Estimated by a model fitted to DFT

Calculations on a Cu3Ge (001) (Pmmn)/Na3P (10-10) (P63/mmc) junction with ML-predicted r2SCAN+rVV10 (remark: this method failed a lab check: work of separation) yield an ideal work of separation (W_sep) of 0.97 J/m².
Calculations on an Y4C5 (110) (Pbam)/IrO2 (101) (P42/mnm) junction with ML-predicted r2SCAN+rVV10 yield an ideal work of separation (W_sep) of 3.37 J/m².
With ML-predicted r2SCAN+rVV10, we obtain for a CdCl2 (0001) (R-3m)/MgGeAs2 (110) (I-42d) junction an ideal work of separation (W_sep) of 0.18 J/m².
With ML-predicted r2SCAN+rVV10, we obtain for Pbam Y4C5(010) on P4/nmm CuMnAs(001) an ideal work of separation (W_sep) of 2.58 J/m².
Calculations on a ZrTe3 (001) (P21/m)/TiIr3 (100) (Pm-3m) junction with ML-predicted r2SCAN+rVV10 yield an ideal work of separation (W_sep) of 2.32 J/m².
Calculations on an YGe (111) (Cmcm)/YbSi2 (11-21) (P6/mmm) junction with ML-predicted r2SCAN+rVV10 yield an ideal work of separation (W_sep) of 2.17 J/m².
Calculations on a NiSb (0001) (P63/mmc)/Bi (0001) (R-3m) junction with ML-predicted r2SCAN+rVV10 yield an ideal work of separation (W_sep) of 1.48 J/m².
Calculations on a RuAl (110) (Pm-3m)/VFeSb (110) (F-43m) junction with ML-predicted r2SCAN+rVV10 (remark: this method failed a lab check: work of separation) yield an ideal work of separation (W_sep) of 4.46 J/m².
Calculations on a Ni3N (0001) (P6322)/Li2S (111) (Fm-3m) junction with ML-predicted r2SCAN+rVV10 (remark: this method failed a lab check: work of separation) yield an ideal work of separation (W_sep) of 1 J/m².
With ML-predicted r2SCAN+rVV10, we obtain for a MgPd (110) (Pm-3m)/MgB2 (10-11) (P6/mmm) junction an ideal work of separation (W_sep) of 2.45 J/m².
With ML-predicted r2SCAN+rVV10, we obtain for Im-3m Na(100) on P63/mmc ZrNi3(10-10) an ideal work of separation (W_sep) of 1.43 J/m².
Calculations on a Fe (100) (Im-3m)/Y3Ge5 (011) (Fdd2) junction with ML-predicted r2SCAN+rVV10 yield an ideal work of separation (W_sep) of 3.4 J/m².
With ML-predicted r2SCAN+rVV10, we obtain for a ZrMo2O8 (001) (C2/c)/SnO (001) (P4/nmm) junction an ideal work of separation (W_sep) of 0.38 J/m².
With ML-predicted r2SCAN+rVV10, we obtain for a MnIr (110) (P4/mmm)/HfTe2 (0001) (P-3m1) junction an ideal work of separation (W_sep) of 1.35 J/m².
With ML-predicted r2SCAN+rVV10, we obtain for I4/mmm Gd2BiO2(101) on P-3m1 La2O3(0001) (remark: this method failed a lab check: work of separation) an ideal work of separation (W_sep) of 1 J/m².
Calculations on a TbHg (110) (Pm-3m)/AgGaSe2 (101) (I-42d) junction with ML-predicted r2SCAN+rVV10 (remark: this method failed a lab check: work of separation) yield an ideal work of separation (W_sep) of 1.75 J/m².
With ML-predicted r2SCAN+rVV10, we obtain for a Zr (0001) (P63/mmc)/SnSe2 (0001) (P-3m1) junction (remark: this method failed a lab check: work of separation) an ideal work of separation (W_sep) of 3.36 J/m².
With ML-predicted r2SCAN+rVV10, we obtain for a MgAu (100) (Pm-3m)/MgAg (100) (Pm-3m) junction an ideal work of separation (W_sep) of 2.85 J/m².
Calculations on P-62m Pd2Si(10-10) on Cmcm ZrSi(111) with ML-predicted r2SCAN+rVV10 yield an ideal work of separation (W_sep) of 2.99 J/m².
Calculations on the Cu (111)–Nb2C (01−12) (anti-CdI2 type) interface with ML-predicted r2SCAN+rVV10 (remark: this method has passed no lab check, and failed one on pairs that react) yield a separation work of 3.13 J/m².
With ML-predicted r2SCAN+rVV10, we obtain for an YGe (010) (Cmcm)/Ta2C (01-11) (P-3m1) junction an ideal work of separation (W_sep) of 3.11 J/m².
With ML-predicted r2SCAN+rVV10, we obtain for a PtTe (0001) (R-3m)/InS (010) (Pnnm) junction (remark: this method failed a lab check: work of separation) an ideal work of separation (W_sep) of 0.36 J/m².
Calculations on Pnma ZrPtGe(100) on Pm-3m YMg(100) with ML-predicted r2SCAN+rVV10 yield an ideal work of separation (W_sep) of 3.54 J/m².
With ML-predicted r2SCAN+rVV10, we obtain for P4/mmm FePt(101) on C2/c CaAl4O7(100) (remark: this method failed a lab check: work of separation) an ideal work of separation (W_sep) of 0.8 J/m².